Hg2CF2 (space group P-3m1) | ML-r2SCAN+rVV10 | bulk modulus (K): 28 GPa
CaPr3O6 (space group Cmc21) | ML-r2SCAN+U | bulk modulus (K): 107 GPa
Mn3Sc2Si (space group R-3m) | ML-r2SCAN meta-GGA | bulk modulus (K): 77 GPa
As3Ga8Al3 (space group Immm) | ML-r2SCAN meta-GGA | bulk modulus (K): 64 GPa
ZrWRh6 (space group P4/mmm) | ML-r2SCAN meta-GGA | bulk modulus (K): 271 GPa
InHfCo2 (space group Fm-3m) | ML-r2SCAN meta-GGA | bulk modulus (K): 149 GPa
Co3V2SbO12 (space group C2/m) | ML-r2SCAN+U | bulk modulus (K): 155 GPa
FeMoZrHf (space group P4mm) | ML-r2SCAN meta-GGA | bulk modulus (K): 138 GPa
Ce3MgB7 (space group Cmcm) | ML-r2SCAN meta-GGA | bulk modulus (K): 117 GPa
Ba2RhO4 (space group C2221) | ML-r2SCAN+U | bulk modulus (K): 93 GPa
Bi4Ni2Y5 (space group Pbam) | ML-r2SCAN meta-GGA | bulk modulus (K): 65 GPa
AlScSrS4 (space group P-3m1) | ML-r2SCAN+rVV10 | bulk modulus (K): 57 GPa
Zn2Pt2NdSr (space group P-3m1) | ML-r2SCAN meta-GGA | bulk modulus (K): 70 GPa
Mo2La2O5 (space group C2/c) | ML-r2SCAN meta-GGA | bulk modulus (K): 146 GPa
ZrCuNaS3 (space group Cmcm) | ML-r2SCAN meta-GGA | bulk modulus (K): 43 GPa
Cr2Ti4YCaTe10 (space group Cmcm) | ML-r2SCAN meta-GGA | bulk modulus (K): 48 GPa